formula, space group, functional, remark, result
Be2HfO4, P21/c, "ML-r2SCAN, quasi-harmonic to first order", -, r²SCAN orientation-averaged coefficient of linear thermal expansion at 300 K 6.2 ×10⁻⁶ K⁻¹
"a-SiO2–ZnO–B2O3 (51.4 mol% SiO2, 34.3 mol% ZnO, 14.3 mol% B2O3)", -, ML-r2SCAN+rVV10, a learned potential made the glass, E_form -2.52 eV/atom